Rough figures, taken from calculations and perturbed at random.

Estimated metastable (-/2-) CTL above the VBM for the oxygen–oxygen complex (Oᵢ–Oᵢ) in InGaZnO₄ (indium gallium zinc oxide) (P2/m, an ordered alloy) (approximate HSE06): 1.94 eV.
Within the approximate HSE06 approximation, the metastable (0/-) CTL above the VBM for the yttrium–yttrium complex (Y_Ge–Y_Ge) in hexagonal germanium(IV) oxide takes the value 3.9 eV.
The approximate HSE06 prediction for the metastable (0/-) CTL above the VBM of a vacancy of Al next to interstitial H in rhombohedral LaAlO3 (R-3c) (remark: the host may rearrange around v_Al–H_i(0)) is about 1.4 eV.
Applied to the hafnium–sulfur complex (Hf_Ga–S_O) in β-gallium sesquioxide (C2/m), approximate r2SCAN gives the metastable (4+/3+) CTL above the VBM as -0.46 eV.
Q: What is the approximate HSE06 metastable (+/0) CTL above the VBM for hafnium replacing lanthanum in hexagonal lanthanum sesquioxide (remark: a level of Hf_La(0) may be missing)? A: 5.10 eV.
The metastable (3+/2+) CTL above the VBM obtained with approximate PBE0 for nitrogen replacing oxygen in wurtzite zinc monoxide (P6₃mc) (remark: the host may rearrange around N_O(+3)) is 1.4 eV.
Our approximate r2SCAN estimate of the metastable (-/2-) CTL above the VBM for B on N's site next to Mg on B's site in h-BN (P63/mmc) is about 4.63 eV.
Our approximate HSE06 estimate of the metastable (2-/3-) CTL above the VBM for the gallium–oxygen complex (Ga_Si–Oᵢ) in 4H-carborundum is 1.6 eV.
Within approximate HSE06, the metastable (+/0) CTL above the VBM for the arsenic–nitrogen complex (As_Si–Nᵢ) in elemental silicon-I comes to about 0.1 eV.
